These calculated values have been blurred a little, so none is exact

Within approximate r2SCAN, nitrogen migration by the interstitial mechanism in GaAs [F-43m] (zinc-blende, charge -1) is found to have a rate-limiting migration barrier (in all three dimensions) of 1.63 eV.
Interstitially diffusing Ga in the +1 charge state in LaAlO3 [R-3c] (rhombohedral) was studied in approximate HSE06, where its migration barrier (in all three dimensions) equals 1.04 eV.
Migration of interstitial Ta in TiO2 [I41/amd] (anatase, charge +5) was studied in approximate r2SCAN (remark: In r2SCAN a form with the displaced host atom further from the guest, or the host further rearranged, lies up to 0.3 eV below the lowest compact form), where its migration energy (in all three dimensions) equals 2.43 eV.
Br in interstitial configuration in the -1 charge state in diamond was studied in approximate r2SCAN (remark: r2SCAN's barrier changed by +0.36 eV from the smaller supercell to the larger, so it may not be converged in the cell's size), where its kinetic barrier to long-range diffusion (in all three dimensions) equals 5.86 eV.
Within approximate r2SCAN, vacancy-mediated Sn_Si (V_Si partner) with charge -1 in Si (diamond-cubic, unpaired electrons: 1) is found to have a diffusion barrier (in all three dimensions) of 1.74 eV.
Mobile interstitial Ge with charge 0 in Si2N2O (orthorhombic) was studied in approximate r2SCAN, where its migration barrier (along [0 0 1]) equals 0.74 eV.
Within approximate HSE06, interstitial Mn diffusion in Ga2O3 [C2/m] (β-phase, charge +3, unpaired electrons: 4) is found to have an activation energy for migration (along [0 1 0]) of 0 eV.
Ta_Ge + V_Ge complex [-3] in rutile GeO2 was studied in approximate r2SCAN, where its migration barrier (along [0 0 1]) equals 3.84 eV.
The 0 state of Pt in interstitial configuration in bulk 2H-MoS2 was studied in approximate r2SCAN (remark: r2SCAN's barrier changed by -0.10 eV from the smaller supercell to the larger, so it may not be converged in the cell's size), where its long-range migration barrier (within the (0 0 1) plane) equals 1.19 eV.
Mo_int in the +2 charge state in α-Al2O3 (unpaired electrons: 2) was studied in approximate r2SCAN (remark: 1 of the search's elastic bands or relaxations gave no result, which could hide a lower path), where its energy barrier for diffusion (excluding formation) (along [0 0 1]) equals 3.37 eV.
Within approximate r2SCAN, the interstitial Zn atom, q = +2 in BN (zinc-blende) is found to have a migration barrier (in all three dimensions) of 1.4 eV.
Co atom at an interstitial site carrying total charge +1 in YOF [R-3m] (rhombohedral, unpaired electrons: 2) was studied in approximate r2SCAN (remark: In r2SCAN the search met a form with two or more host atoms on other elements' sites, 1.6 eV under the path's top), where its migration barrier (within the (0 0 1) plane) equals 2.39 eV.
Vacancy-mediated F diffusion in In2O3 [Ia-3] (bixbyite, on O's site, paired with a vacancy of O, charge +3) was studied in approximate HSE06 (remark: The guest and the vacancy have formal charges of one sign, so they may repel, and be kept together only by the definition), where its kinetic barrier to long-range diffusion (in all three dimensions) equals 0.71 eV.
Interstitially diffusing Cl, q = -1 in BeO [P63mc] (wurtzite) was studied in approximate r2SCAN, where its long-range migration barrier (in all three dimensions) equals 1.74 eV.
Within approximate r2SCAN, vacancy-assisted S on O sites (with V_O) [+2] in MgO (rock-salt) is found to have a long-range migration barrier (in all three dimensions) of 2.13 eV.
Within approximate HSE06, interstitial Ru diffusion in HfO2 [Pca21] (polar orthorhombic, charge +2) is found to have a long-range migration barrier (along [0 0 1]) of 3.96 eV.
Within approximate r2SCAN, the -2 state of O_int in zinc-blende AlAs is found to have an energy barrier for diffusion (excluding formation) (in all three dimensions) of 2.2 eV.